Estimated by a model fitted to DFT

Q: What does ML-HSE06 give for substitutional Ag paired with substitutional F (Ag_Si–F_Si) in diamond cubic silicon (remark: shallow levels aren't counted)?
A: The (2+/1+) double donor level above the valence band is 0.06 eV.

Task: estimate the ML-HSE06 result for substitutional Fe on the Al site paired with substitutional Li on the Al site (Fe_Al–Li_Al) in α-alumina [R-3c] (remark: shallow levels aren't counted).
Answer: (1+/0) donor level above the valence band 0.67 eV

Task: estimate the ML-HSE06 result for In on Zn's site next to W on Zn's site in zinc-blende ZnSe [F-43m] (remark: shallow levels aren't counted).
Answer: (2+/1+) double donor level above the valence band 1.22 eV

Q: What does surrogate HSE06 give for substitutional P on the C site paired with substitutional Se on the C site (P_C–Se_C) in 4H-silicon carbide [P6_3mc] (remark: shallow levels aren't counted)?
A: The (3+/2+) triple donor level above the valence band is 2.09 eV.

Q: What does surrogate HSE06 give for substitutional Ga on the O site paired with substitutional Nb on the Zr site (Ga_O–Nb_Zr) in monoclinic zirconia (remark: shallow levels aren't counted)?
A: The (1-/2-) double acceptor level above the valence band is 4.32 eV.

Task: estimate the estimated HSE06 result for substitutional F on the O site paired with a Be interstitial defect (F_O–Be_i) in rutile tin dioxide (remark: shallow levels aren't counted).
Answer: (3+/1+) transition level above the valence band 2.63 eV

Task: estimate the ML-estimated HSE06 result for substitutional Hf on the Al site paired with substitutional Mn on the Al site (Hf_Al–Mn_Al) in wurtzite aluminum nitride [P6_3mc] (remark: shallow levels aren't counted).
Answer: (0/1-) acceptor level above the valence band 5.14 eV

Task: estimate the surrogate HSE06 result for substitutional Be on the Ce site paired with substitutional Zr on the Ce site (Be_Ce–Zr_Ce) in fluorite ceria (remark: shallow levels aren't counted).
Answer: (2+/1+) double donor level above the valence band 0.72 eV

Q: What does ML-estimated HSE06 give for substitutional As on the Si site paired with substitutional Y on the Si site (As_Si–Y_Si) in α-quartz silica (remark: shallow levels aren't counted)?
A: The (0/2-) transition level above the valence band is 5.35 eV.

Task: estimate the surrogate HSE06 result for substitutional Hf on the Ga site paired with a C interstitial defect (Hf_Ga–C_i) in beta-gallium oxide (remark: shallow levels aren't counted).
Answer: (3+/2+) triple donor level above the valence band 1.92 eV

Q: What does surrogate HSE06 give for interstitial Co next to interstitial Fe in monoclinic HfO2 [P21/c] (remark: shallow levels aren't counted)?
A: The (0/1-) acceptor level above the valence band is 4.94 eV.

Q: What does ML-estimated HSE06 give for F on O's site next to Na on Zn's site in InGaZnO4 [P2/m] (an ordered alloy) (remark: shallow levels aren't counted)?
A: The (1+/0) donor level above the valence band is 0.09 eV.